* Ba3Dy2Ag2O5Te2 (I4/mmm): ML-HSE06 (remark: 4f levels left out) predicted band gap 2.52 eV
* HfMg4Sn4Ge3O20 (P3m1): ML-HSE06 predicted band gap 3.85 eV
* LiMgRhSb (F-43m): ML-HSE06 predicted band gap 0.00 eV
* Zn2O(CN2) (P-1): ML-G0W0 with spin-orbit coupling predicted band gap 4.47 eV
* Cs3TlF6 (P21/c): ML-HSE06 predicted band gap 5.64 eV
* Be2PN3O12 (P-1): ML-HSE06 predicted band gap 4.91 eV
* RbSn (I41/acd): ML-HSE06 predicted band gap 1.17 eV
* RbCuThSe3 (Cmcm): ML-HSE06 predicted band gap 2.57 eV
* Tl4Sb3SmS8 (R-3m): ML-HSE06 (remark: 4f levels left out) predicted band gap 0.82 eV
* SrGaAuP (P4/nmm): ML-HSE06 predicted band gap 0.00 eV
* Mg2ZnMoN4 (Pmmn): ML-HSE06 predicted band gap 2.94 eV
* Cs3K3Rb3TcB3P10 (P4/nmm): ML-HSE06 predicted band gap 1.41 eV
* Hf6WO6N6 (R-3): ML-DD-r2SCANH with spin-orbit coupling predicted band gap 3.14 eV
* ordered Si0.125Ge0.875O2 (Fmmm): ML-HSE06 predicted band gap 4.07 eV
* HgMnTeO6 (P-31c): ML-HSE06 predicted band gap 2.78 eV
* MgCoO2 (Pmc21): ML-G0W0 with spin-orbit coupling predicted band gap 3.31 eV
* NiAsO2 (C2/m): ML-HSE06 predicted band gap 0.14 eV
* LiFeCl4 (P212121): ML-HSE06 predicted band gap 3.57 eV
* C20H22Cl2N2O6PdS2 (P-1): ML-HSE06 predicted band gap 3.37 eV
* C10H9ClN4OS (P-1): ML-HSE06 predicted band gap 3.61 eV
* Ga2Cr(AlO3)3 (C2/c): ML-HSE06 predicted band gap 4.98 eV
* Y6NiSi2Se14 (P3): ML-HSE06 predicted band gap 2.25 eV
* HPTeO5 (P21/c): ML-HSE06 predicted band gap 5.38 eV
* Sn3Te2S (P-3m1): ML-HSE06 predicted band gap 0.00 eV